This document contains no calculations or measurements, only machine-learned estimates of what each named method would give. Some random noise has been added.

Method: ML-HSE06; property: pairwise binding energy; structure: H at a site normally held by O as a nearest neighbour of the Ni interstitial in fluorite CeO2 (remark: all defects neutral); value: 2.1 eV.
In this work, the bulk-to-interface transfer energy (dopant energy at the best interface site minus that in the semiconductor) for the Nb interstitial located at the Si(111)/Cu boundary (remark: an idealized interface) at the ML-r2SCAN level is -1.0 eV.
At the ML-r2SCAN level, the dopant segregation energy (positive if the dopant prefers the semiconductor interior to every interface site) for substitutional Sb on the Si site at the interface between NbN and Si(001) (remark: an idealized interface) is -0.7 eV.
This section concerns the Na/Si(110) heterointerface hosting the S-on-Si substitution (remark: an idealized interface), whose segregation energy (energy change on moving the dopant from inside the semiconductor to its most stable interface site) in ML-r2SCAN is -2.85 eV.
Modelling the dopant-decorated vacancy TeV in germanium after capturing an interstitial Pt atom (remark: all defects neutral) with ML-HSE06, one finds that the stepwise interstitial binding energy is 3.24 eV.
[ML-r2SCAN+rVV10] The work of adhesion (energy per area to part the interface into relaxed surfaces, leaving the impurity where the energy is lower) for the Cu(111)/Hf-ended HfB2(0001) (aluminium diboride structure) junction incorporating S impurities at 7.8e14 cm⁻² (remark: this method has passed no lab check, and failed one on pairs that react) is about 1.3 J/m².
For a system consisting of the Nb(110)/tetragonal zirconia-type HfO2(101) stack with N at a coverage of 0.11 ML between the layers (remark: not checked against measurements), the ML-r2SCAN relaxed film-substrate work of separation is 1.6 J/m2.
Estimated association energy (energy released on pairing, with all species neutral) for the C_N substitutional defect directly beside an interstitial Zn atom in bulk hexagonal BN (ML-HSE06): 4.8 eV.
For the overall cluster binding energy (all species neutral, positive when more stable than the fully separated parts) of a single As2TeV defect in Ge, ML-HSE06 yields 5.65 eV.
With ML-r2SCAN+rVV10, the relaxed work of adhesion for the K(110)/YB6(111) (calcium hexaboride structure) boundary decorated with Cl at an areal density of 4.8 nm^-2 (remark: this method has passed no lab check, and failed one on pairs that react) is 1.1 J/m2.
ML-r2SCAN segregation energy (energy change on moving the dopant from inside the semiconductor to its most stable interface site) for one Zn atom in place of a host Si atom placed at the RhGe-on-Si(001) interface (remark: an idealized interface): about -2.0 eV.
ML-HSE06 puts the binding energy (separated minus paired, all defects neutral) for an extra Cu atom between lattice sites adjacent to Sn at a site normally held by Ti in tetragonal SrTiO3 at 0.48 eV.
System: CoAl(110)/Co-ended CoSi(111) (FeSi structure) with 12.1 B atoms per square nanometre between film and substrate (remark: not checked against measurements); functional: ML-r2SCAN; work of separation (relaxed separated slabs minus the joined interface, per unit area, with the impurity on its preferred side): 2.5 J/m2.
What does ML-r2SCAN give for the best-site segregation energy (interface minus semiconductor interior) of an interstitial Na atom at the Si(111) face beneath a layer of ScPt3 (relaxed from COD 1523300) (remark: an idealized interface)? -1.62 eV.
In ML-HSE06, the neutral-pair binding energy associated with Ge containing the F_i defect and W on a host lattice site as nearest neighbours is 2.2 eV.
In the case of a single W interstitial located at the Si(111)/Ta5Si3 (relaxed from COD 1528331) boundary (remark: an idealized interface), the bulk-to-interface segregation energy from ML-r2SCAN is -2.83 eV.
The ML-r2SCAN number for the dopant segregation energy (best interface site relative to the semiconductor interior, negative if the interface is preferred) of the S_i defect sitting between the C49-TiSi2 (C49) film and the Ge(110) surface (remark: an idealized interface) is about -2.5 eV.
This section concerns the 1NN complex of Ba on the Ge sublattice with one Al atom in an interstitial position in SiGe, whose binding energy (cost of moving the two defects far apart, all species neutral) in ML-HSE06 is 2.86 eV.
